Neural-network predictions for materials that may not exist:

compound  symmetry  method  maximum e31,f of a clamped film [C m⁻²]
PWSe2S2  P-6m2, no. 187  ML-r2SCAN+U+rVV10 and HSE06  0.08
CsNbGd2O6  Pmn2_1, no. 31  ML-r2SCAN  0.4
BaHgS2  Pna2_1, no. 33  ML-r2SCAN  0.6
Zn3Ga2Te6  R3  ML-r2SCAN+rVV10 and r2SCAN  0.08
AgZnGaTe3  Cm  ML-r2SCAN+rVV10 and r2SCAN  0.09
Na3CoO(CO3)2  P213  ML-r2SCAN+U and HSE06  0.18
NdFe3(LaO3)4  R32, no. 155  ML-r2SCAN+U and HSE06  1.1
SnMgPo2  Pmc2_1, no. 26  ML-r2SCAN+rVV10 and r2SCAN  0.25
SrAsO2  C2  ML-r2SCAN  0.5
Na2CdGe2S6  Cc, no. 9  ML-r2SCAN+rVV10 and r2SCAN  0.4
Rb6Te2W12O45  P1, no. 1  ML-r2SCAN  0.6
AgCu2AsS4  I-42m  ML-r2SCAN  0.25
YSiAlO5  P31  ML-r2SCAN  0.5
nitrosyl fluoride (NOF)  Cc, no. 9  ML-r2SCAN+rVV10 and r2SCAN  0.13
K2LiBe5As4P5  P2  ML-r2SCAN  0.19
BaDyCo4O7  Cmc21  ML-r2SCAN+U and HSE06  1.3
HgBe4Te5  P3m1  ML-r2SCAN+rVV10 and r2SCAN  0.19
Ba2Cu2SeOF2  P4mm  ML-r2SCAN  0.09
RbAlSiO4  C2, no. 5  ML-r2SCAN  0.29
LaBeB3O7  Pc  ML-r2SCAN and HSE06  0.9
CaInFeF6  P312, no. 149  ML-r2SCAN+U and HSE06  0.6
BaInUO6  P312, no. 149  ML-r2SCAN+U and HSE06  0.5
CuInGeTe4  I-4, no. 82  ML-r2SCAN+rVV10 and r2SCAN  0.18
AgCd2InS4  Pmn21  ML-r2SCAN  0.5
Mg3Hg2Se5  C2, no. 5  ML-r2SCAN+rVV10 and r2SCAN  0.4
CuBiSiTe4  I-4, no. 82  ML-r2SCAN+rVV10 and r2SCAN  0.4
AcGa3Se4  P6_3mc, no. 186  ML-r2SCAN+rVV10 and r2SCAN  0.09
La15BiO24  C2  ML-r2SCAN and HSE06  0.33
BaZnGeSe4  Ama2, no. 40  ML-r2SCAN+rVV10 and r2SCAN  0.15
Ba3VON3  Cmc2_1, no. 36  ML-r2SCAN  1.1
Tl2LaSiSe4  I-42m, no. 121  ML-r2SCAN and PBEsol+U  0.8
GaAl(AsO4)2  C2, no. 5  ML-r2SCAN  0.27